Task: estimate the ML-DFT (r2SCAN) result for the (110) surface plane of Ni₂YSi (space group Pmmn, No. 59).
Answer: surface energy σ 1.6 J/m^2

Task: estimate the ML-r²SCAN+rVV10 result for amorphous (Nb₂O₅)₀.₃₀₆(WO₃)₀.₄₁₈(In₂O₃)₀.₁₈₇(PbO)₀.₀₉ (remark: a learned potential made the glass).
Answer: Young's modulus 53 GPa

Q: What does ML-r²SCAN+rVV10 give for the (110) surface plane of cadmium monosulfide (space group Fm-3m, No. 225)?
A: The surface energy σ is 0.7 J/m^2.

Q: What does ML-DFT (r2SCAN) give for Al₂BeGeN₄ (space group Pc, No. 7) (remark: without LO-TO splitting)?
A: The highest Γ-point phonon frequency is 828 cm-1.

Task: estimate the ML-hybrid DFT (HSE06) result for NiNb3S8 (space group C2/c).
Answer: estimated VBM–CBM gap 0.0 eV

Q: What does ML-DFT (r2SCAN) give for Mo3GaB3 (space group Cmcm)?
A: The estimated VBM–CBM gap is 0.0 eV.

Task: estimate the ML-r²SCAN+rVV10 with HSE06 band edges result for 1L-WSe₂ supported on VN(100) (remark: this method failed a lab check).
Answer: n-SBH 0.4 eV

Q: What does ML-HSE06 with spin–orbit coupling give for the ZnCdSe (68.75% Zn)/Zn₀.₅₆₂₅Cd₀.₄₃₇₅Se₀.₇₅Te₀.₂₅ heterojunction grown on InP(110) (remark: this method failed a lab check)?
A: The valence band discontinuity ΔEv (positive if higher in the first layer) is -0.4 eV.

Task: estimate the ML-r²SCAN+rVV10 result for C₆H₁₁Cl₃O₂ (space group P2₁, No. 4).
Answer: effective mass of electrons 7 m₀

Q: What does ML-DFT (PBEsol) give for CaGa3AlHfN6 (space group P1)?
A: The static dielectric constant is 12.

Q: What does ML-r²SCAN+U give for WVY₂O₆ (space group P2₁/c, No. 14)?
A: The hole eff. mass is 6 m₀.

Q: What does ML-DFT (PBEsol) give for Mn2Al3Fe3Ni3Pt2 (space group Cmmm)?
A: The resistivity ρ at 300 K is 17 μΩ-cm.

Task: estimate the ML-DFT (r2SCAN) result for the (21-30) surface of CaPd (space group P63/mmc).
Answer: WF 2.8 eV

Task: estimate the ML-HSE06 with spin–orbit coupling result for the InGaAs (62.5% In)/SiGe (68.75% Ge) heterojunction grown on GaAs(110) (remark: this method failed a lab check).
Answer: conduction band discontinuity ΔEc (positive if higher in the second layer) 0.3 eV

Task: estimate the ML-DFT (r2SCAN) result for thulium sesquioxide (space group Pnma, No. 62) (remark: 4f levels left out).
Answer: estimated VBM–CBM gap 3.3 eV

Task: estimate the ML-DFT (r2SCAN) result for Mg₃CrO₁₂S₂ (space group I4₁/amd, No. 141).
Answer: estimated VBM–CBM gap 2.9 eV